LiTi<sub>2</sub>Al<sub>3</sub> (space group P4/mmm) was studied in ML-r2SCAN meta-GGA, where its unscreened plasma energy of free electrons equals 3.43 eV.
MgLa<sub>2</sub>Ga (space group P4/mmm) was studied in ML-r2SCAN meta-GGA, where its unscreened plasma energy of free electrons equals 3.09 eV.
Within ML-r2SCAN meta-GGA, ZrAg<sub>5</sub>Au<sub>2</sub> (space group Pbam) is found to have a unscreened plasma energy of free electrons of 3.99 eV.
Within ML-r2SCAN meta-GGA, Y<sub>5</sub>Ru<sub>3</sub>Ga<sub>2</sub> (space group I2<sub>1</sub>3) is found to have a unscreened plasma energy of free electrons of 1.90 eV.
Within ML-r2SCAN meta-GGA, SrCuSn<sub>3</sub> (space group Cmcm) is found to have a unscreened plasma energy of free electrons of 5.04 eV.
Within ML-r2SCAN meta-GGA, MnMg<sub>2</sub>Pt<sub>2</sub> (space group I4mm) is found to have a unscreened plasma energy of free electrons of 5.23 eV.
Within ML-r2SCAN meta-GGA, LaPdAg (space group Cmcm) is found to have a unscreened plasma energy of free electrons of 3.72 eV.
Within ML-r2SCAN meta-GGA, Mg<sub>4</sub>CuZn (space group I422) is found to have a unscreened plasma energy of free electrons of 6.85 eV.